# Approximate values from a learned model for materials that may not exist (not calculations)

Q: What does ML-r²SCAN+rVV10 give for two-layer GeSeS (remark: this method failed a lab check)?
A: The work of separation is 0.246 J/m².

Task: estimate the ML-r²SCAN+rVV10 result for bilayer NbFeTe2 (remark: this method failed a lab check).
Answer: work of separation 0.356 J/m²

Task: estimate the ML-r²SCAN+rVV10 result for two-layer V₂NiSe₄ (remark: this method failed a lab check).
Answer: work of separation 0.375 J/m²

Q: What does ML-r²SCAN+rVV10 give for bilayer MnO2 (remark: this method failed a lab check)?
A: The work of separation is 0.371 J/m².

Task: estimate the ML-r²SCAN+rVV10 result for bilayer InTiP (remark: this method failed a lab check).
Answer: work of separation 0.413 J/m²

Q: What does ML-r²SCAN+rVV10 give for bilayer GaFeTe (remark: this method failed a lab check)?
A: The work of separation is 0.342 J/m².

Task: estimate the ML-r²SCAN+rVV10 result for two-layer CuSe (remark: this method failed a lab check).
Answer: work of separation 0.374 J/m²

Task: estimate the ML-r²SCAN+rVV10 result for bilayer BiS3 (remark: this method failed a lab check).
Answer: work of separation 0.311 J/m²

Q: What does ML-r²SCAN+rVV10 give for two-layer Nb₂AgSe₄ (remark: this method failed a lab check)?
A: The work of separation is 0.413 J/m².

Task: estimate the ML-r²SCAN+rVV10 result for two-layer Nb₂AgTe₄ (remark: this method failed a lab check).
Answer: work of separation 0.449 J/m²

Q: What does ML-r²SCAN+rVV10 give for two-layer TaNi₂Se₂ (remark: this method failed a lab check)?
A: The work of separation is 0.369 J/m².

Q: What does ML-r²SCAN+rVV10 give for two-layer TiVS₄ (remark: this method failed a lab check)?
A: The work of separation is 0.344 J/m².

Q: What does ML-r²SCAN+rVV10 give for bilayer NbRhTe4 (remark: this method failed a lab check)?
A: The work of separation is 0.367 J/m².

Q: What does ML-r²SCAN+rVV10 give for two-layer Ti₅P₂Se₄ (remark: this method failed a lab check)?
A: The work of separation is 0.389 J/m².

Task: estimate the ML-r²SCAN+rVV10 result for two-layer Bi₂LaS₂ (remark: this method failed a lab check).
Answer: work of separation 0.349 J/m²

Task: estimate the ML-r²SCAN+rVV10 result for two-layer TaNiTe₂ (remark: this method failed a lab check).
Answer: work of separation 0.372 J/m²